Surrogate-model predictions (not calculations)

Crystal  Space group  System  Theory  Remark  Result
gallium phosphide  No. 187  neutral vacancy on the gallium sublattice, Ga-rich  ML-DFT (r2SCAN)  -  unrelaxed formation energy E<sub>f</sub> 4.5 eV
ordered Ge<sub>0.1875</sub>Si<sub>0.8125</sub>  No. 1  gallium at the germanium position, in the growth that favours it most  ML-r2SCAN with HSE06 band edges  further charges may be stable  E<sub>form</sub> at the VBM (q = 0) 0.9 eV
HgPd<sub>4</sub>In  No. 65  -  ML-DFT (r2SCAN)  -  electronic DOS at the Fermi energy 0.35 per eV per atom
CeAs<sub>3</sub>S<sub>6</sub>  No. 36  -  ML-r2SCAN+rVV10 shifted to the HSE06 gap  -  lowest photon energy with direct absorption coefficient α<sub>dir</sub> ≥ 1 μm⁻¹ 2.2 eV
MnSiS<sub>4</sub>  No. 194  -  ML-r2SCAN+rVV10  -  ω<sub>LO</sub>,max at Γ 484 cm⁻¹
trinickel phosphide (110) [I-4] deposited on SrCaSn(001) [Pnma]  -  -  ML-r2SCAN+rVV10 with HSE06 band edges  this method failed a lab check  hole barrier height 0.0 eV
ZrCoBi(110) [F-43m] covered by molybdenum(110) [Im-3m]  -  -  ML-r2SCAN+rVV10  -  shortest distance across the interface 2.6 angstrom
La<sub>2</sub>Mn<sub>3</sub>Ru<sub>3</sub>O<sub>14</sub>  No. 12  -  ML-r2SCAN+U  -  separation between the lowest conduction band and the next one of the same spin 0.1 eV
interface between HfRh and boron arsenide (110)  -  -  ML-r2SCAN with HSE06 band edges  this method failed a lab check  hole barrier height 0.3 eV
Rb<sub>2</sub>AgEuCl<sub>6</sub>  No. 225  -  ML-r2SCAN+rVV10  -  DOS at E<sub>F</sub> with SOC 0.36 per eV per atom
BaAl<sub>4</sub>S<sub>7</sub>  No. 31  -  ML-r2SCAN+rVV10 shifted to the HSE06 gap  -  n(589 nm) 2.2
copper phosphate  No. 1  -  ML-DFT (r2SCAN)  -  maximum integrated spin magnetization within an atomic sphere 0.7 μB
AgMg(110) on Sr-ended SrHfO3(010) (orthorhombic perovskite structure)  -  -  ML-r2SCAN+rVV10  this method failed a lab check  contact angle 99 deg
La<sub>2</sub>IrPd<sub>3</sub>Al<sub>4</sub>  No. 115  -  ML-DFT (r2SCAN)  -  ΔE<sub>f</sub> with SOC -0.9 eV atom⁻¹
Y<sub>3</sub>Mg<sub>7</sub>Ga<sub>4</sub>  No. 12  -  ML-DFT (r2SCAN)  -  longitudinal sound velocity 5.2 km s⁻¹
PbC  No. 174  -  ML-DFT (r2SCAN)  probably metallic, and in good metals electrons carry most of the heat  κ<sub>min</sub> 0.43 W/m-K